Neural-network predictions for materials that may not exist (not simulated directly):

ML-r2SCAN run on Ba3Mn4Zn6Co2Ag2 in P321 finished: Young's modulus E = 56 GPa
ML-r2SCAN run on WRuSi in Cmcm finished: Young's modulus E = 337 GPa
ML-r2SCAN run on AgSr₈N₄ in I4/m finished: Young's modulus E = 42.4 GPa
ML-r2SCAN+rVV10 run on CsScCdTe3 in Cmcm finished: Young's modulus E = 37.2 GPa
ML-r2SCAN+U+rVV10 run on V(LaF4)2 in C2/m finished: Young's modulus E = 84 GPa
ML-r2SCAN+rVV10 run on Cs₃PSe₃ in P2₁3 finished: Young's modulus E = 13.9 GPa
ML-r2SCAN run on SnV₂Be in Ama2 finished: Young's modulus E = 178 GPa
ML-r2SCAN run on Ni₆O₁₂H in Cc finished: Young's modulus E = 190 GPa